Estimates from a network trained on simulations for real and hypothetical materials (not simulated directly):

## hexagonal CaNbB4(11-22) surface (space group P6/mmm)
ML-r2SCAN meta-GGA results
surface energy σ: 2.09 J m-2

## SrZnS2 (space group Pmc21), (010) surface
ML-r2SCAN meta-GGA results
surface energy σ: 0.53 J m-2

## orthorhombic Y2MoNi2(011) surface (space group Immm)
ML-r2SCAN meta-GGA results
surface energy σ: 1.55 J m-2

## rhombohedral RbGe3SbTe5(10-14) surface (space group R3m)
ML-r2SCAN+rVV10 results
surface energy σ: 0.33 J m-2

## HfPO3N (space group P41), (110) surface
ML-r2SCAN meta-GGA results
surface energy σ: 1.18 J m-2

## triclinic Bi25FeO39(01-1) surface (space group P1)
ML-r2SCAN+U results
surface energy σ: 0.47 J m-2

## Nb2CoC2 (space group P4/mbm), (221) surface
ML-r2SCAN meta-GGA results
surface energy σ: 2.30 J m-2

## hexagonal Zr4AuSnC2(0001) surface (space group P-6m2)
ML-r2SCAN meta-GGA results
surface energy σ: 1.59 J m-2

## RbMgBr3 (space group Pnma), (101) surface
ML-r2SCAN meta-GGA results
surface energy σ: 0.20 J m-2

## monoclinic RhCrO4F(100) surface (space group C2/m)
ML-r2SCAN meta-GGA results
surface energy σ: 0.43 J m-2

## Be12CON6 (space group R-3), (01-12) surface
ML-r2SCAN meta-GGA results
surface energy σ: 1.42 J m-2

## monoclinic MgAu8In2(10-1) surface (space group C2/m)
ML-r2SCAN+rVV10 results
surface energy σ: 1.04 J m-2

## monoclinic Ba9B60O20(20-3) surface (space group C2)
ML-r2SCAN meta-GGA results
surface energy σ: 1.63 J m-2

## monoclinic RbSr2Si4O10F(100) surface (space group P2_1/c)
ML-r2SCAN meta-GGA results
surface energy σ: 0.74 J m-2

## monoclinic MgZnGa3(10-2) surface (space group P2_1/m)
ML-r2SCAN meta-GGA results
surface energy σ: 0.63 J m-2

## tetragonal BeFeRh2(212) surface (space group P4/mmm)
ML-r2SCAN meta-GGA results
surface energy σ: 2.50 J m-2

## orthorhombic CaSc4N2(010) surface (space group Cmcm)
ML-r2SCAN meta-GGA results
surface energy σ: 0.88 J m-2

## orthorhombic Er2CdPdAu(100) surface (space group Cmcm)
ML-r2SCAN meta-GGA results
surface energy σ: 1.20 J m-2

## tetragonal Zr4TiN5(110) surface (space group I4/m)
ML-r2SCAN meta-GGA results
surface energy σ: 1.96 J m-2

## tetragonal TiNbAu2(102) surface (space group P4/mmm)
ML-r2SCAN meta-GGA results
surface energy σ: 1.70 J m-2

## rhombohedral K2Sc6Pd6Se25(21-31) surface (space group R-3)
ML-RPBE results
surface energy σ: 0.17 J m-2

## monoclinic KZr6C4Te4(201) surface (space group P2/m)
ML-r2SCAN+rVV10 results
surface energy σ: 0.65 J m-2

## YbHgAs (space group P63mc), (10-10) surface
ML-r2SCAN meta-GGA results
surface energy σ: 0.72 J m-2

## monoclinic PbSnO4(110) surface (space group P2/c)
ML-r2SCAN meta-GGA results
surface energy σ: 1.21 J m-2

## Zn8Ge4Si4SbP15 (space group P1), (2-10) surface
ML-r2SCAN meta-GGA results
surface energy σ: 0.91 J m-2

## MgNbOsAl (space group F-43m), (110) surface
ML-r2SCAN meta-GGA results
surface energy σ: 2.14 J m-2

## rhombohedral Zr3B3N(0001) surface (space group R-3m)
ML-r2SCAN meta-GGA results
surface energy σ: 2.17 J m-2

## trigonal ScTi2N3(01-11) surface (space group P-3m1)
ML-r2SCAN meta-GGA results
surface energy σ: 1.81 J m-2

## Zr2Hg3In3 (space group P4mm), (101) surface
ML-r2SCAN meta-GGA results
surface energy σ: 0.96 J m-2

## cubic Ce3TlO(221) surface (space group Pm-3m)
ML-r2SCAN meta-GGA results
surface energy σ: 1.07 J m-2

## cubic CaMg3Se4(310) surface (space group Pm-3m)
ML-r2SCAN+rVV10 results
surface energy σ: 0.59 J m-2

## tetragonal Mg2AuIn8(102) surface (space group P4/mmm)
ML-r2SCAN meta-GGA results
surface energy σ: 0.44 J m-2